Surrogate-model predictions

At the estimated r²SCAN+rVV10 level, orthorhombic CsCuO(110) grown on rhombohedral CaCO$_3$(10$\bar{1}$1) shows a work of separation of 0.72 J/m².